Machine-learning estimates, not calculations

* P21 HfZrO4(10-2) [ferroelectric hafnia (210)] on Pnma SnSe(100): ML-r²SCAN+rVV10 W_sep 0.67 J m-2
* NiGe(001)/c-BN(100): ML-r²SCAN+rVV10 (remark: this method failed a lab check: work of separation) W_sep 2.17 J m-2
* TaNi2(112)/TaSi2(10-10): ML-r²SCAN+rVV10 W_sep 4.58 J m-2
* FeNi3(111)/TaGe2(0001): ML-r²SCAN+rVV10 W_sep 3.87 J m-2
* P63/mmc PtSb(10-11) on P63/mmc ScTe(10-10): ML-r²SCAN+rVV10 W_sep 1.14 J m-2
* YP(100)/BiCuS2(001): ML-r²SCAN+rVV10 (remark: this method failed a lab check: work of separation) W_sep 0.86 J m-2
* VRh3(100)/Ta(100): ML-r²SCAN+rVV10 W_sep 5.11 J m-2
* P213 RhSi(110) on Pmmn Ag3Sn(100): ML-r²SCAN+rVV10 W_sep 1.85 J m-2
* hexagonal La(0001)/RbNdSe2(10-11): ML-r²SCAN+rVV10 (remark: this method failed a lab check: work of separation) W_sep 1.03 J m-2
* P63/mmc La(0001) on Pnma SnSe(100): ML-r²SCAN+rVV10 (remark: this method failed a lab check: work of separation) W_sep 1.62 J m-2
* Ce(001)/ZrO2(001) (tetragonal zirconia type): ML-r²SCAN+rVV10 (remark: this method failed a lab check: a work of adhesion's change between two substrates) W_sep 1.89 J m-2
* Fm-3m CsF(100) on Fd-3m MgRh2O4(100): ML-r²SCAN+rVV10 W_sep 1.13 J m-2
* MoP2(111)/TaRu(111): ML-r²SCAN+rVV10 W_sep 4.05 J m-2
* ZrB12(100)/HoMg(110): ML-r²SCAN+rVV10 W_sep 3.58 J m-2
* I4/mcm CuAl2(101) on Cmcm VB(010): ML-r²SCAN+rVV10 W_sep 4.02 J m-2
* Zr(10-10)/Ru4Si3(001): ML-r²SCAN+rVV10 W_sep 4.55 J m-2